# Surrogate-model predictions for known or invented materials (not calculations)

crystal & symmetry & system & theory & remark & result \\
\hline
SnZnO$_3$ & R3m & - & ML-r2SCANh & - & static dielectric constant 13.7 \\
Sm(HSeO$_3$)(SeO$_3$)·2H$_2$O & P2$_1$2$_1$2$_1$ & - & ML-r2SCAN+rVV10 & 4f levels left out & predicted band gap 5.04 eV \\
Ta$_2$SrRb$_2$O$_7$ & Cmcm & - & ML-DFT-r2SCAN & - & static dielectric constant 37.0 \\
Hf$_5$Sc & P4/mmm & - & ML-DFT-r2SCAN & - & shear modulus 57 GPa \\
tetragonal CoSn$_2$(100) on top of hexagonal MgTe(10$\bar{1}$0) & - & - & ML-r2SCAN+rVV10 with HSE06 band edges & this method failed a lab check & n-type SBH 1.75 eV \\
VCaO$_4$ & C2/c & (110) surface, from the bulk band edges & ML-DFT-HSE06 & - & VBM depth below vacuum 6.89 eV \\
Hf & P6$_3$/mmc & dilute Cu solute & ML-DFT-r2SCAN & - & dissolution energy from the elemental solute 0.66 eV \\
film of monoclinic Nb$_2$O$_5$(100) on monoclinic Ta$_2$O$_5$(100) & - & - & ML-r2SCAN+rVV10 with HSE06 band edges & - & valence band discontinuity ΔE$_v$ (positive if higher in Nb$_2$O$_5$) -0.08 eV \\
amorphous SiO$_2$/HfO$_2$ with a mixed-oxide dipole layer (75% Ho, 25% Be) & - & - & ML-DFT-r2SCAN & a learned potential made the glass; this method failed a lab check; the HfO2 is largely crystalline & gate threshold voltage shift -0.279 V \\
a-As$_{18}$Ge$_{37}$Se$_{45}$ & - & - & ML-r2SCAN with HSE06's shift & a learned potential made the glass; this method failed a lab check & predicted Tauc gap 1.02 eV \\
BaZn2CuWO6 & C2/m & - & ML-PBE0 & - & static dielectric constant 17.2 \\
a-Sb$_7$Te$_{93}$ & - & - & ML-r2SCAN+rVV10 & a learned potential made the glass & Young's modulus (Y) 19.6 GPa \\
Os(0001)/YOF(0001) & - & - & ML-r2SCAN+rVV10 & this method failed a lab check & work of separation 0.56 J/m² \\
MoN on ZnS(001) & - & - & ML-DFT-r2SCAN & - & interface energy per unit area -2.09 J/m² \\
TeS2 & P-31m & - & ML-r2SCAN+rVV10 & - & predicted band gap 0.48 eV \\
TaTi$_2$C$_2$ & C2/c & (11$\bar{1}$) surface & ML-RPBE & - & DFT (RPBE) adsorption energy for N* -2.89 eV \\